- Zr4RuSn3O16 [Immm]: ML-r2SCAN predicted bandgap energy 0.89 eV
- Al2 Ba1 Be2 N4 [Cm, No. 8]: ML-r2SCAN predicted bandgap energy 2.80 eV
- Ir2 U2 Y1 [P-3m1, No. 164]: ML-r2SCAN predicted bandgap energy 0.00 eV
- Ca1 Hf1 Pt4 [F-43m, No. 216]: ML-r2SCAN predicted bandgap energy 0.00 eV
- Ra3Al3NbSi2O14 [P321]: ML-r2SCAN predicted bandgap energy 4.22 eV
- Al1 Br6 Tl3 [Cmc21, No. 36]: ML-r²SCAN+rVV10 predicted bandgap energy 3.41 eV
- Au1 Ge2 S2 [Cmmm, No. 65]: ML-r²SCAN+rVV10 predicted bandgap energy 0.00 eV
- La6ZrCO6 [C2/m]: ML-r2SCAN predicted bandgap energy 0.00 eV
- Cd1 Cu4 Se3 Sn2 Te3 [Pmm2, No. 25]: ML-r²SCAN+rVV10 predicted bandgap energy 0.00 eV
- Co1 Pt4 [I4/m, No. 87]: ML-r²SCAN+rVV10 predicted bandgap energy 0.00 eV
- Ca2 Mg1 Te4 Y1 [P2/m, No. 10]: ML-r²SCAN+rVV10 predicted bandgap energy 0.00 eV
- Ag2 Se2 Sr1 [P-3m1, No. 164]: ML-r²SCAN+rVV10 predicted bandgap energy 0.95 eV
- Cd1 Ga35 N36 [P3m1, No. 156]: ML-r2SCAN predicted bandgap energy 0.00 eV
- B4 Ba1 Rh2 Ru2 [P-4, No. 81]: ML-r²SCANh predicted bandgap energy 0.00 eV
- Ag4 Ba1 Cd1 [Cmmm, No. 65]: ML-r2SCAN predicted bandgap energy 0.00 eV
- Br1 Li1 [P3m1, No. 156]: ML-r²SCAN+rVV10 predicted bandgap energy 5.51 eV
- iseite (Mn2Mo3O8): ML-r²SCAN+U+rVV10 predicted bandgap energy 1.98 eV
- Co1 Sc16 Si7 [I422, No. 97]: ML-r2SCAN predicted bandgap energy 0.00 eV
- Li1 Pt4 Rh1 [I4/mcm, No. 140]: ML-r2SCAN predicted bandgap energy 0.00 eV
- Ba1 Be1 Cl2 F2 [Cm, No. 8]: ML-r²SCAN+rVV10 predicted bandgap energy 6.55 eV
- Rb2 S2 Te1 Zr1 [Pmn21, No. 31]: ML-r²SCAN+rVV10 predicted bandgap energy 1.56 eV
- ZrNb2Cr4C4 [R3m]: ML-PBEsol predicted bandgap energy 0.00 eV
- Te4 V2 Zn1 [I41/amd, No. 141]: ML-r²SCAN+rVV10 predicted bandgap energy 0.00 eV
- Y5Ag4Al [P4/mmm]: ML-r2SCAN predicted bandgap energy 0.00 eV
- Mo3 Pt9 S16 Zr2 [I4/mmm, No. 139]: ML-r2SCAN predicted bandgap energy 0.00 eV
- Be2TeS [P-4m2]: ML-r2SCAN predicted bandgap energy 2.11 eV
- As8 Nb1 O40 Ta1 V6 [C2/c, No. 15]: ML-r²SCAN+rVV10 predicted bandgap energy 2.30 eV
- Cu1 Pd3 [Cmcm, No. 63]: ML-r2SCAN predicted bandgap energy 0.00 eV
- Ag3 Ca3 Na4 Sn3 Te4 [R3m, No. 160]: ML-r²SCAN+rVV10 predicted bandgap energy 0.00 eV
- Ba3 Hg2 I12 Sr1 [P21, No. 4]: ML-r2SCAN predicted bandgap energy 2.35 eV
- Fe1 Mo1 V3 [C2/m, No. 12]: ML-r2SCAN predicted bandgap energy 0.00 eV
- Br1 Cl1 Cr1 O8 Ru1 Te2 [P-1, No. 2]: ML-r²SCAN+rVV10 predicted bandgap energy 0.39 eV